| Crystal | Space group | Case | Theory | Remark | Result |
|---|---|---|---|---|---|
| MgLaAuSe3 | Cmcm, No. 63 | - | ML-r²SCAN+rVV10 | - | electron effective mass 0.37 m_0 |
| Sn2VI6 | C2/m, No. 12 | - | ML-r²SCAN+U and HSE06 | - | static relative permittivity 17.3 |
| Ba2PdCuBi2 | P-6m2, No. 187 | - | ML-r²SCAN+rVV10 | - | unscreened plasma frequency 3.01 eV |
| InBiTe3 | P63mc, No. 186 | point defect Sc_Bi, in the growth that favours it most | ML-r²SCAN with HSE06 band edges | further charges may be stable | formation energy ΔEf with the Fermi level at the center of the bandgap 0.17 eV |
| Zr2SnSe5 | Cm, No. 8 | - | ML-HSE06 + spin-orbit coupling | - | electron effective mass 0.64 m_0 |
| amorphous Ca62Si21Mg17 | - | - | ML-r2SCAN meta-GGA | a learned potential made the glass; the modulus is about 15% above a fully relaxed glass's | Young's modulus 28.1 GPa |
| Li2PtBr6 | R-3 | - | ML-r²SCAN+rVV10 | - | predicted energy gap 1.85 eV |
| Ir | Fm-3m, No. 225 | dilute Al dopant | ML-r2SCAN meta-GGA | - | E_sol relative to the pure solute element -1.69 eV |